Compound  Space group  Case  Theory  Remark  Result
P4/nmm BaHI(001) on I-42m Zr3GeO8(101)  -  -  ML-r2SCAN+rVV10  this method failed a lab check  ideal work of separation 0.50 J m-2
ordered Mg₀.₇₅Cd₀.₂₅Te  P4̄3m  interstitial Mg (Mgᵢ) diffusion, ion charge: 2, path: the easiest  ML-r2SCAN+rVV10 on a learned potential's paths  -  migration energy barrier 0.74 eV
Fm-3m Co(100) on Pmc21 AlInN2(100) [wurtzite (11-20)]  -  -  ML-r2SCAN+rVV10  this method failed a lab check  ideal work of separation 2.44 J m-2
ScRhIn5  R-3  (10-14) surface  an ML model of the study of adsorption in HSE06 (starting from r2SCAN's structures)  -  HSE06-calculated chlorine adsorption energy ΔE_Cl -1.73 eV
Ca₂CdTe₃  P3̄m1  (011̄2) facet  ML-r2SCAN+rVV10  -  ionisation energy 4.89 eV
Ge₀.₈₇₅Si₀.₁₂₅/Ge₀.₆₅₆₂₅Si₀.₃₄₃₇₅ heterostructure on GaAs(001)  -  -  ML-HSE06+SOC  this method failed a lab check  valence band lineup (Si₀.₁₂₅Ge₀.₈₇₅ measured from Si₀.₃₄₃₇₅Ge₀.₆₅₆₂₅) 0.15 eV
BeCaS₂  R3̄m  at T = 300 K  ML-r²SCAN  -  isotopically pure lattice thermal conductivity 10.5 W m-1 K-1
potassium bromide (110) (rock salt type) covered by cadmium(0001)  -  -  ML-r2SCAN+rVV10  this method failed a lab check  ideal work of separation 0.31 J m-2
In₃LuN₄  P4̄3m  neutral vacancy on the Lu sublattice (V_Lu), μ_Lu at the Lu-rich limit  ML-r²SCAN  -  formation energy E_f 9.41 eV
cubic AuZn(110)/cubic cobalt aluminate (100)  -  -  ML-r2SCAN+rVV10 with HSE06 band edges  this method failed a lab check  n-type SBH 2.79 eV
cubic beryllium selenide (110)/orthorhombic calcium orthostannate (010) heterostructure  -  -  ML-r2SCAN+rVV10 with HSE06 band edges  -  valence band lineup (BeSe measured from Ca₂SnO₄) 2.29 eV
Ca₉O₂₁W₄  R3̄c  -  ML-r²SCAN  -  predicted energy band gap 3.54 eV